Machine-learning estimates, not calculations

estimated r2SCAN+rVV10 run on Bi(0001)/C-ended Ti₃AlC(001) interface (remark: this method has passed no lab check, and failed one on pairs that react) finished: work of separation = 1.59 J/m²
estimated r2SCAN+rVV10 run on tetragonal CuAu(110) grown on cubic Mo₃Ge(110) finished: work of separation = 3.79 J/m²
estimated r2SCAN+rVV10 run on D022 NbGa₃(001) grown on TaN(101̄0) (P6̄2m) finished: work of separation = 3.23 J/m²
estimated r2SCAN+rVV10 run on fcc Ag(111) grown on rock-salt ThSe(100) finished: work of separation = 1.32 J/m²